Estimated by a model fitted to DFT

Q: What does ML-estimated DFT-HSE06 give for interstitial vanadium paired with P replacing Si in hafnium silicate (HfSiO₄) (I4₁/amd, no. 141)?
A: The binding energy Eb (isolated defects minus complex) for EF at midgap is -0.1 eV.

Q: What does estimated HSE06 give for the As_N-O_i complex in wurtzite GaN (P63mc) (remark: shallow levels aren't counted)?
A: The transition level above valence band (+2/+1) is 0.79 eV.

Task: estimate the ML-estimated HSE06 result for substitutional oxygen on the zirconium sublattice beside arsenic in place of one oxygen atom in monoclinic ZrO2 (remark: shallow levels aren't counted).
Answer: E(-2/-3) − E_VBM 3.61 eV

Q: What does estimated HSE06 give for Cl in place of one O atom next to an extra, interstitial Cl atom in wurtzite BeO (P63mc)?
A: The reaction energy gain for Cl_O(+1) + Cl_i(-1) → Cl_O–Cl_i(0) is 1.88 eV.

Q: What does estimated HSE06 give for the Na_C substitutional defect adjacent to an empty Si lattice site in 3C-SiC?
A: The binding energy associated with Na_C(-1) + v_Si(0) → Na_C–v_Si(-1) is 4.75 eV.

Task: estimate the estimated HSE06 result for Sc on the Al sublattice next to the C-on-O substitution in θ-Al2O3 (remark: shallow levels aren't counted).
Answer: transition level for +3/+2 relative to the VBM 1.7 eV

Q: What does surrogate hybrid DFT (HSE06) give for La on Hf's site next to interstitial vanadium (V, which isn't a vacancy) in monoclinic HfO2 (P21/c)?
A: The E_bind (isolated defects minus complex) for La_{Hf}^{-1} + vanadium_{i}^{+2} -> (La_{Hf}–vanadium_{i})^{+1} is 0.77 eV.

Q: What does ML-estimated r2SCAN give for Si migration by the interstitial mechanism in Ge (Fd-3m) (diamond-cubic, charge 0)?
A: The migration enthalpy is 0.64 eV.

Task: estimate the ML-HSE06 result for the N interstitial with B at a site normally held by Si as its nearest neighbour in zinc-blende SiGe (an ordered alloy).
Answer: binding energy (positive if they attract) (B_Si(-1) + N_i(0) → B_Si–N_i(-1)) 0.44 eV

Task: estimate the surrogate r2SCAN result for W_int, q = +4 in Ga2O3 (β-phase).
Answer: energy barrier for diffusion (excluding formation) 1.37 eV

Q: What does estimated HSE06 give for Ge substituting for Ga as a nearest neighbour of a single Zn atom replacing Ga in crystalline InGaZnO4, with Ga and Zn ordered in rows?
A: The binding energy for all-neutral constituents is 2.86 eV.

Q: What does surrogate HSE06 give for the 1NN complex of a single N atom replacing C with the O_C substitutional defect in cubic diamond (C)?
A: The charge-conserving binding energy for N_C(0) + O_C(-1) → N_C–O_C(-1) is 4.43 eV.

Q: What does ML-estimated HSE06 give for Ga in place of one Al atom paired with substitutional Ga on the Al sublattice in rhombohedral LaAlO3 (R-3c)?
A: The binding energy (positive if they attract) (Ga_Al(+1) + Ga_Al(+1) → Ga_Al–Ga_Al(+2)) is 0.21 eV.

Q: What does ML-estimated HSE06 give for a complex of the Cl_O substitutional defect and Cu at an interstitial site at nearest-neighbour separation in MgO (Fm-3m)?
A: The binding energy in the neutral charge state is 1.77 eV.

Q: What does ML-estimated HSE06 give for Zn on Mo's site next to Zr on Mo's site in bulk 2H-MoS2?
A: The binding energy of the complex formed via Zn_Mo(0) + Zr_Mo(-2) → Zn_Mo–Zr_Mo(-2) is 0.5 eV.

Q: What does estimated HSE06 give for a nearest-neighbor pair of carbon substituting for zinc and carbon on the zinc site in wurtzite ZnO (P63mc) (remark: shallow levels aren't counted)?
A: The position of the +2/+1 level above the VBM is 2.03 eV.